# Neural-network predictions for materials that may not exist

Rh(001)/Ti-terminated 211 MAX-structured Ti2SnC(0001) | ML-r2SCAN+rVV10 | film–substrate separation: 2.07 Å